Properties predicted by machine learning for possibly hypothetical materials

With ML-DD-RSH-CAM, we obtain for the Li self-interstitial in Ar<sub>3</sub>Li<sub>3</sub>TaSe<sub>10</sub> [P-43m] (remark: further charges may be stable) a (-1/0) charge transition level above the VBM of 2.53 eV.

Calculations on N replacing O in ordered Hf<sub>0.5</sub>Ti<sub>0.5</sub>O<sub>2</sub> [P-1] with ML-r2SCAN with HSE06 band edges (remark: further charges may be stable) yield a (-1/0) charge transition level above the VBM of 2.05 eV.

With ML-r2SCAN with HSE06 band edges, we obtain for Al on Ti's site in TiOSe [P213] (remark: further charges may be stable) a (-1/0) charge transition level above the VBM of 0.11 eV.

With ML-HSE, we obtain for Zn replacing Sb in Sb<sub>2</sub>S<sub>3</sub> [Cc] (remark: further charges may be stable) a (-1/0) charge transition level above the VBM of 0.48 eV.

With ML-DD-RSH-CAM, we obtain for Sb replacing Te in In<sub>6</sub>TeO<sub>12</sub> [R-3] (remark: further charges may be stable) a (-1/0) charge transition level above the VBM of 1.63 eV.

With ML-r2SCAN with HSE06 band edges, we obtain for a F vacancy in α-Li<sub>3</sub>AlF<sub>6</sub> (remark: further charges may be stable) a (-1/0) charge transition level above the VBM of 8.37 eV.

Calculations on Fe replacing Ca in Sr<sub>2</sub>CaO<sub>3</sub> [P-3m1] with ML-HSE (remark: further charges may be stable) yield a (-1/0) charge transition level above the VBM of 4.33 eV.

With ML-r2SCAN+rVV10 with HSE06 band edges, we obtain for S replacing F in BaSb<sub>2</sub>F<sub>12</sub> [P-1] (remark: further charges may be stable) a (-1/0) charge transition level above the VBM of 5.87 eV.

Calculations on Mg replacing Al in LaAlO<sub>3</sub> [Cmcm] with ML-r2SCAN with HSE06 band edges (remark: further charges may be stable) yield a (-1/0) charge transition level above the VBM of 1.25 eV.

With ML-DD-RSH-CAM, we obtain for Sm vacancy in CsRbSm2P4S12 [P21] (remark: further charges may be stable; 4f levels left out) a (-1/0) charge transition level above the VBM of 1.40 eV.

Calculations on Sn replacing Bi in LaBi<sub>3</sub>Se<sub>6</sub> [P2<sub>1</sub>/m] with ML-r2SCAN+rVV10 with HSE06 band edges (remark: further charges may be stable) yield a (-1/0) charge transition level above the VBM of 0.57 eV.

With ML-r2SCAN with HSE06 band edges, we obtain for C replacing O in CaTa<sub>2</sub>O<sub>6</sub> [P-31m] (remark: further charges may be stable) a (-1/0) charge transition level above the VBM of 3.42 eV.

Calculations on Cr replacing S in La<sub>2</sub>TeS<sub>2</sub> [Immm] with ML-HSE (remark: further charges may be stable) yield a (-1/0) charge transition level above the VBM of 1.68 eV.

Calculations on Si replacing vanadium in V<sub>2</sub>O<sub>5</sub> [Pmmn] with ML-HSE (remark: further charges may be stable) yield a (-1/0) charge transition level above the VBM of 2.03 eV.

With ML-DD-RSH-CAM, we obtain for N vacancy in NaBaUN3 [C2/c] (remark: further charges may be stable) a (-1/0) charge transition level above the VBM of 2.33 eV.

Calculations on S replacing N in LaMg<sub>2</sub>NbN<sub>4</sub> [Pmn2<sub>1</sub>] with ML-HSE (remark: further charges may be stable) yield a (-1/0) charge transition level above the VBM of 3.24 eV.